crystal; space group; theory; reflectivity at the bottom of the spectral dip [%]
BaNdCa3; Cmcm, orthorhombic; ML-r2SCAN; 47.9
TaV2Co5; I4/mmm, tetragonal; ML-r2SCAN; 53.1
Ta12Al2Si3Pd9C6; Fddd; ML-r2SCAN; 45.5
Y2LaIr4Si3; P4/mmm, tetragonal; ML-r2SCAN; 41.1
AgPdIrP2; I-4m2, tetragonal; ML-r2SCAN; 37.5
Sc2TaTe2Pd; Fm-3m, cubic; ML-r2SCAN; 35.4
Sc2FeIn; P4/mmm; ML-r2SCAN; 43.3
Y2Be2Ga3; Pnnm, orthorhombic; ML-r2SCAN; 45.3
Hf2ZrTi3Al2Zn3Au; F-43m; ML-r2SCAN; 46.5
Y2PtAl6Si4; R-3m, rhombohedral; ML-r2SCAN; 44.4
ZnAlAg; F-43m, cubic; ML-r2SCAN; 59.2
Ca8HfAl2Ga2Sb; P4/mbm, tetragonal; ML-r2SCAN; 43.8
ZrMn2Pd7; P4_2/m, tetragonal; ML-r2SCAN; 54.2
Ir2MgSi4; R-3m, rhombohedral; ML-r2SCAN; 34.1
ScZr3C2Te2; P3m1, trigonal; ML-r2SCAN; 33.6
Ga4Cu2In3; C2/m; ML-r2SCAN; 75.7
Ca4Fe2Ga; I4/mmm, tetragonal; ML-r2SCAN; 46.0
Mn2Mg2Zn15; R-3m, rhombohedral; ML-r2SCAN; 65.4
Mg8Ir2Bi; Cm, monoclinic; ML-r2SCAN; 51.9
Rh3PdU3Ge2; P-62m, hexagonal; ML-r2SCAN; 48.8
Sb2GeSi4; R-3m, rhombohedral; ML-r2SCAN; 44.2
TiVSeMo; F-43m; ML-r2SCAN; 54.1
CrRh2Ir5; I4/mmm, tetragonal; ML-r2SCAN; 70.0
LaVCuGe2; I-4m2, tetragonal; ML-r2SCAN; 44.4
Mg8Fe5Cu10Pt; Imm2, orthorhombic; ML-r2SCAN; 56.7
La2ZrAl3; Pmm2; ML-r2SCAN; 51.7
Sr2Sb2Bi2S; I4/mmm, tetragonal; ML-r²SCAN+rVV10; 40.7
Y3Ir2Si; P4/mmm; ML-r2SCAN; 41.0
Sr6Ag5Sn15Bi4; I-4m2, tetragonal; ML-r2SCAN; 57.0
Mn3Al; Fm-3m; ML-r2SCAN; 34.8
Sr2InRhO6; Fm-3m; ML-r2SCAN; 9.9
Ir6BiSb2; P-62m; ML-r2SCAN; 51.5